Surrogate-model predictions

[surrogate r²SCAN+rVV10] bcc W(110) deposited on Ni3N(0001): work of separation per unit area = 5.64 J/m²
[surrogate r²SCAN+rVV10] YCu5(10-10) deposited on Zn2V2O7(021) (remark: this method failed a lab check: work of separation): work of separation per unit area = 2.35 J/m²
[surrogate r²SCAN+rVV10] TiS3(001) deposited on Ba2ZnAs2(110): work of separation per unit area = 0.59 J/m²
[surrogate r²SCAN+rVV10] I41/amd Sn(101) on I4/mmm Th2N2Te(103) (remark: this method failed a lab check: work of separation): work of separation per unit area = 0.86 J/m²
[surrogate r²SCAN+rVV10] YNiSb(110) deposited on MgF2(110): work of separation per unit area = 1.19 J/m²
[surrogate r²SCAN+rVV10] MgAg(110) deposited on Ta4AlC3(0001): work of separation per unit area = 3.11 J/m²
[surrogate r²SCAN+rVV10] Bi2Ir2O7(111) deposited on Cs2O(0001) (remark: this method failed a lab check: work of separation): work of separation per unit area = 0.81 J/m²
[surrogate r²SCAN+rVV10] WSi2(101) deposited on ZrB2(0001): work of separation per unit area = 4.53 J/m²